Provenance: each value below was estimated by a machine-learned model emulating the named method, and none was calculated or measured. Some random noise has been added.

Our ML-estimated DFT-HSE06 estimate of the association energy (positive means attraction) for neutral defects for a nearest-neighbor Ta_i–Sc_i pair in aluminum nitride is about 1.01 eV.
We consider the La$_{\mathrm{Ge}}$–Ti$_{\mathrm{Ge}}$ complex in α-Ge, for which the ML-estimated DFT-HSE06 pairing energy (positive if bound) for neutral defects is 2.0 eV.
The ML-estimated DFT-r2SCAN result for the bulk-to-interface segregation energy of interstitial Na at the interface between Ga and SiGe(001) (remark: an idealized interface) is about -1.87 eV.
Evaluating the dopant segregation energy (best interface site relative to the semiconductor interior, negative if the interface is preferred) for As substituting for Ge where Lu3Si5 (AlB2 type with ordered vacancies) meets Ge(001) (remark: an idealized interface) with ML-estimated DFT-r2SCAN gives -1.71 eV.
The binding energy (positive if they attract) (between neutral defects) for Zr on Sn's site next to interstitial Zr in alpha-SnO (P4/nmm), according to ML-estimated DFT-HSE06, is about -0.29 eV.
Within ML-estimated DFT-r2SCAN, the minimum segregation energy (interface minus semiconductor interior, at the most favourable site) for Cr at an interstitial site at the junction of Zn (hcp) and Ge(001) (remark: an idealized interface) comes to -2.4 eV.
Turning to the V(S)–Ag(i) pair in zinc-blende ZnS (F-43m), the ML-estimated DFT-HSE06 binding energy of the complex for neutral pair from neutral constituents (energy cost of separating the pair) amounts to 3.22 eV.
Density functional theory with ML-estimated DFT-r2SCAN puts the segregation energy (final minus initial energy as the dopant leaves the semiconductor interior for the best interface site) for Mg on the Ge sublattice in the interfacial region of Y/Ge(001) (remark: an idealized interface) at -1.7 eV.
[ML-estimated DFT-HSE06] The binding energy of the complex for neutral pair from neutral constituents (energy released on pairing) for Au on Si's site next to interstitial C in diamond cubic Si (Fd-3m) is about 1.0 eV.
Note on C at an interstitial site sitting between the MoN (rock salt) film and the Si(110) surface (remark: an idealized interface): segregation energy (energy change on moving the dopant from inside the semiconductor to its most stable interface site) with ML-estimated DFT-r2SCAN is -2.6 eV.
ML-estimated DFT-HSE06 puts the capture energy (drop in energy on adding one neutral interstitial to the neutral cluster) for the complex formed when a single W interstitial joins a cluster of three Al substituted next to a vacancy in diamond cubic silicon (Fd-3m, #227) at 2.7 eV.
Within the ML-estimated DFT-HSE06 approximation, the binding energy (positive if they attract) (between neutral defects) for the Ni-Pd pair (Niᵢ–Pd_Si) in diamond cubic Si (Fd-3m, No. 227) takes the value about 1.65 eV.
The value we adopt for the ML-estimated DFT-r2SCAN best-site segregation energy of B on a host lattice site at the interface that Ge(111) forms with BaSi (remark: an idealized interface) is about -0.3 eV.
When the Pt interstitial bound to a complex of one vacancy and four Al on adjoining lattice sites in silicon is treated with ML-estimated DFT-HSE06, the trap binding energy (last interstitial only, all species neutral, positive if trapped) is 3.39 eV.
